Predictions of a model fitted to DFT for real and hypothetical materials

Calculations on the 4H-SiC/amorphous Hf0.9Si0.1O2 interface with ML-r²SCAN with hybrid band edges (remark: a learned potential made the glass; this method failed a lab check) yield an electron barrier of 1.08 eV.
With ML-r²SCAN+rVV10 with HSE06 band edges, we obtain for P-3m1 La2O3(0001) on I-42d CuInSe2(110) a valence offset (film less substrate) of -1.97 eV.
With ML-r2SCAN, we obtain for the (010) facet of Mn3SiPt5 in Imm2 an adsorption energy of F by r2SCAN of -0.96 eV.
Calculations on the a-SiO2/a-HfO2 interface with Be–Ge oxide interlayer (cation ratio 50:50) with ML-r2SCAN (remark: a learned potential made the glass; this method failed a lab check; the HfO2 is largely crystalline) yield a threshold shift of 0.089 V.
Calculations on Al41Te59 glass with ML-r²SCAN+rVV10 (remark: a learned potential made the glass) yield a Young's modulus of 30.7 GPa.
Calculations on CaThV2O8 in I-4 with ML-HSE06 yield an estimated band gap of 4.44 eV.
With ML-r2SCAN, we obtain for the (10-11) facet of Ti2SiC in P6_3/mmc a surface energy of 2.29 J/m².
With ML-r²SCAN+rVV10, we obtain for the Pt(001)–W5Si3(101) (W5Si3 type) interface (remark: this method failed a lab check) a work of separation of 5.08 J/m².
Calculations on the Na(110)–SiO2(111) (α-cristobalite structure) interface with ML-r²SCAN+rVV10 (remark: this method failed a lab check) yield a work of separation of 0.92 J/m².
Calculations on the Ru(11-20)–monolayer PtSe2 interface with ML-r²SCAN+rVV10 yield a unrelaxed work of separation of 3.88 J/m².
With ML-r2SCAN, we obtain for La3Au3Ga in C2/m a plasma frequency of 2.58 eV.
With ML-r²SCAN+U and HSE06, we obtain for ScMoSbO6 in P4_2nm an electronic permittivity of 4.86.